Rough figures, taken from calculations and perturbed at random.

For a system consisting of Al on Hf's site next to Mg on Hf's site in HfZrO4 (Pc, an ordered alloy) (remark: the host may rearrange around Al_Hf–Mg_Hf(+1); a lower state of Al_Hf–Mg_Hf(+1) may be missing; the host may rearrange around Al_Hf–Mg_Hf(0)), the approximate r²SCAN transition level above valence band (+1/0) is about -0.76 eV.
For a system consisting of the Cd-on-Al or Cd-on-Ga substitutional defect at the interface of Al0.5Ga0.5As on (001) GaAs (1.56·10¹⁴ at./cm²), the approximate HSE06 segregation energy (from the interior of Al0.5Ga0.5As) is about 0.0 eV.
For a Nb–N defect pair (Nb_W–N_Se) in 2H-WSe2, the transition level above valence band (-1/-2) expected from approximate HSE06 is about 1.11 eV.
Method: approximate r²SCAN; property: solute-vacancy binding energy (positive if they attract); structure: vacancy-mediated Pt diffusion on the Mo sublattice in bcc Mo (No. 229); value: about 0.7 eV.
For the segregation energy from the bulk for wide model 10 of the a-Ti0.50Si0.50/Si interface with C_Si in plane 3 (site 1, 4 Si in the first shell), the approximate r2SCAN (VASP, relaxed) value is about 0.0 eV.
The short answer is that the approximate HSE06 transition level below conduction band (+1/-1) for a H–Ge defect pair (H_i–Ge_Si) in beta-Si3N4 is about 2.73 eV.
The approximate HSE06 functional places the binding energy (positive if they attract) (between neutral defects) for a vacancy–B defect pair (V_N–B_Al) in wurtzite AlN (remark: B_Al–v_N can rearrange into a lower defect) at about 1.20 eV.
In this work, the segregation energy (from the interior of Si0.5Ge0.5) for a substitutional Sn impurity (Ge or Si site) at the Si0.5Ge0.5-on-Si(110) interface (1.19·10¹⁴ at./cm²) (remark: the alloy is an ordered stand-in) at the approximate r²SCAN level is about 0.0 eV.
Estimated conduction offset (film less substrate) for P63/mmc BN(0001) on P4/nmm BiOI(001) (approximate r2SCAN+rVV10 with HSE06 band edges): 3.71 eV.
The approximate r²SCAN data give the segregation energy (from the interior of Si0.5Ge0.5) for a substitutional Tl impurity (Ge or Si site) at the Si0.5Ge0.5-on-Si(001) interface (0.84·10¹⁴ at./cm²) (remark: the alloy is an ordered stand-in) as about 0.1 eV.
If you need the binding energy (positive if they attract) (between neutral defects) for an Y–Al defect pair (Y_Ge–Al_Ge) in quartz-type GeO2 (remark: Al_Ge–Y_Ge can rearrange into a lower defect; Y_Ge can rearrange into a lower defect), approximate HSE06 gives about 1.94 eV.
Here the segregation energy (from the interior of GaAs) for Se_As at the AlAs/GaAs(001) interface (1.56·10¹⁴ at./cm²) is given by approximate r²SCAN as about -0.08 eV.
For a F–F defect pair (F_O–F_O) in InGaZnO4 (No. 10, ordered mixed crystal), the binding energy (positive if they attract) (between neutral defects) at the approximate HSE06 level of theory is -0.7 eV.
We consider the Mg-on-Al or Mg-on-Ga substitutional defect at the interface of Al0.5Ga0.5As on (001) GaAs (1.56·10¹⁴ at./cm²), for which the approximate r²SCAN segregation energy (from the interior of GaAs) is about -0.01 eV.
In approximate r²SCAN, the migration barrier (in all three dimensions) associated with Mn diffusing interstitially in diamond-cubic Si (No. 227, q = 0, unpaired electrons: 3) (remark: The lowest form's or the saddle's largest moves, in the smaller cell and then in HSE06, add up to over 0.8 Å, so HSE06's value is less sure) is about 0.28 eV.
For the electron barrier of the YCu5/InAlAs2(001) contact (remark: this method failed its lab check), approximate r2SCAN with HSE06 band edges yields about 0.09 eV.
